A fitted model's guesses.

ML-RPBE run on LaAu [Pm-3m], (110) surface finished: DFT-RPBE OH adsorption energy = -1.72 eV
ML-DFT (r2SCAN) run on Pd₅ZnS [P4/mmm], (103) surface finished: E_surf = 1.26 J m-2